The ML-estimated electron affinity of SiAs2H16C6I2, for what it's worth, is 2.53 electron volts.